## ZnAu$_2$(SO$_4$)$_4$ in Fdd2, no. 43
ML-DFT-HSE06 results
electronic dielectric constant: 3.00

## amorphous Si52Sr42Ba6 oxynitride with 66% N
ML-r2SCAN with HSE06's shift results
remark: a learned potential made the glass; this method failed a lab check
estimated Tauc band gap: 3.67 eV

## melt-quenched amorphous 89WO$_3$·11SiO$_2$
ML-r2SCAN+rVV10 results
remark: a learned potential made the glass
per-atom formation energy: -2.27 eV per atom

## Zn$_2$AsN$_3$ in Cmc2$_1$, no. 36, neutral Zn monovacancy, zinc chemical potential at its upper limit
ML-DFT-r2SCAN results
formation energy E$_f$: 4.84 eV

## Hg$_2$SeS in Cmmm, no. 65
ML-r2SCAN+rVV10 results
average linear thermal expansion coefficient at 300 K: 6.4 ppm/°C

## ScBi$_{12}$Cu$_6$O$_{14}$Se$_6$(013) surface in Amm2, no. 38
ML-RPBE results
E$_{ads}$ of CO (RPBE): -0.60 eV

## NiTe$_2$ contact to 1L-WS$_2$
ML-r2SCAN+rVV10 results
W$_{ad}$ (unrelaxed): 0.29 J/m2

## Si₂H₄AgN₃Se₂ in P2₁/c
ML-r2SCAN+rVV10 results
effective mass of holes: 1.96 m_0